* intermetallic La$_6$Fe$_{13}$Al (I4/mcm): ML-DFT (r2SCAN) elastic constant C$_{33}$ 93 GPa
* ZnIn$_6$Ga$_2$Fe$_3$O$_{16}$ (I4$_1$/acd): ML-DFT (r2SCAN) elastic constant C$_{33}$ 229 GPa
* Rb7Y3O8 (I4/mmm): ML-DFT (r2SCAN) elastic constant C$_{33}$ 76 GPa
* calcium indium iridium nitride Ca$_6$In$_3$Ir$_2$N (C2/m): ML-DFT (r2SCAN) elastic constant C$_{33}$ 81 GPa
* calcium zirconium borate (R-3): ML-DFT (r2SCAN) elastic constant C$_{33}$ 132 GPa
* Nb5Al3B (P63/mcm): ML-DFT (r2SCAN) elastic constant C$_{33}$ 323 GPa
* intermetallic Pt$_4$CuInGa (P4/mmm): ML-DFT (r2SCAN) elastic constant C$_{33}$ 249 GPa
* Ir2TeSn (I4/mmm): ML-DFT (r2SCAN) elastic constant C$_{33}$ 228 GPa
* ScMg2Al4 (I4/mmm): ML-DFT (r2SCAN) elastic constant C$_{33}$ 128 GPa
* Fe2Co17Mo4 (R-3m): ML-DFT (r2SCAN) elastic constant C$_{33}$ 378 GPa
* Hf3NiIr2ZnAl2 (Amm2): ML-DFT (r2SCAN) elastic constant C$_{33}$ 248 GPa
* Ba8Lu3InO16 (P63/mmc): ML-DFT (r2SCAN) elastic constant C$_{33}$ 170 GPa
* intermetallic CuSn$_3$ (Cmcm): ML-DFT (r2SCAN) elastic constant C$_{33}$ 95 GPa
* PbMnTeO6 (P42nm): ML-r2SCAN+U and HSE06 elastic constant C$_{33}$ 290 GPa
* magnesium palladium iodide MgPd$_2$I (P4/mmm): ML-DFT (r2SCAN) elastic constant C$_{33}$ 57 GPa
* intermetallic Y$_3$Ga$_4$Al$_7$ (C2/m): ML-DFT (r2SCAN) elastic constant C$_{33}$ 146 GPa
* Hf6CoAs2 (P-62m): ML-DFT (r2SCAN) elastic constant C$_{33}$ 223 GPa
* Ca$_3$BN$_2$I$_3$ (R32): ML-r2SCAN+rVV10 elastic constant C$_{33}$ 43 GPa
* copper titanium oxide Cu$_2$TiO$_3$ (Pmmn): ML-r2SCAN+U elastic constant C$_{33}$ 117 GPa
* Al$_7$Cu$_3$P$_3$Rh$_3$Au (P4mm): ML-DFT (r2SCAN) elastic constant C$_{33}$ 221 GPa
* Zr5TiO6 (Cmmm): ML-DFT (r2SCAN) elastic constant C$_{33}$ 353 GPa
* Ba3TaN3Br2 (P63cm): ML-DFT (r2SCAN) elastic constant C$_{33}$ 78 GPa
* SrCa2Te3Se4S8 (P-1): ML-r2SCAN+rVV10 elastic constant C$_{33}$ 51 GPa
* nickel gallium selenide NiGa$_2$Se$_4$ (R-3m): ML-r2SCAN+rVV10 elastic constant C$_{33}$ 52 GPa